Machine-learning estimates, not calculations

- diamond-cubic Ge (space group Fd-3m), Au on Ge's site next to In on Ge's site: ML-predicted HSE06 (remark: shallow levels aren't counted) (−/2−) double acceptor level above the valence band 0.5 eV
- C-type Y2O3, Hf–Ti complex (HfY–TiY): ML-HSE06 pairing energy for EF = Ev + Eg/2 (> 0 is attractive) -0.04 eV
- cuprite Cu2O, Hf–Li complex (Hf_Cu–Li_i): ML-HSE06 pairing energy for EF = Ev + Eg/2 (> 0 is attractive) -0.43 eV
- α-quartz SiO2, Na–Na complex (Na_i–Na_i): surrogate HSE06 pairing energy for Na_i^{+} + Na_i^{+} -> (Na_i–Na_i)^{2+} (> 0 is attractive) -1.08 eV
- 2H-MoS2 (space group P63/mmc), Li on Mo's site next to Mo on S's site: surrogate HSE06 (remark: shallow levels aren't counted) (0/−) acceptor level above the valence band 0.74 eV
- diamond cubic Si (space group Fd-3m), La on Si's site next to Pd on Si's site: surrogate HSE06 (remark: shallow levels aren't counted) (+/0) donor level above the valence band 0.62 eV
- corundum (Al2O3), Ta–Mn complex (Ta_Al–Mn_i): estimated HSE06 pairing energy for Ta_Al^{2-} + Mn_i^{-} -> (Ta_Al–Mn_i)^{3-} (> 0 is attractive) 1.35 eV
- beta-Si3N4 (space group P63/m), Se–vacancy complex (SeN–VSi): estimated HSE06 pairing energy for neutral pair from neutral constituents (> 0 is attractive) 7.74 eV
- wurtzite ZnO (space group P63mc), Ga–Ta complex (GaO–TaZn): ML-estimated HSE06 pairing energy for neutral pair from neutral constituents (> 0 is attractive) 3.05 eV
- HfO2 (space group Pca21), Li–W complex (LiHf–WHf): ML-estimated HSE06 pairing energy for n-type limit, EF = Ec (> 0 is attractive) -1.94 eV
- rutile GeO2, Lu–vacancy complex (LuGe–VGe): ML-estimated HSE06 (remark: shallow levels aren't counted) (0/−) acceptor level above the valence band 1.25 eV
- zincblende CdTe, Ag–Y complex (AgCd–YCd): surrogate HSE06 pairing energy for neutral pair from neutral constituents (> 0 is attractive) 1.65 eV